Crystal  Space group  Method  Hole effective mass [m₀]
Fr$_8$Cs$_4$Al$_3$F$_{21}$  R-3c, No. 167  ML-r2SCAN+rVV10  19.6
CaPb2O2Br2  Pc  ML-r2SCAN+rVV10  2.28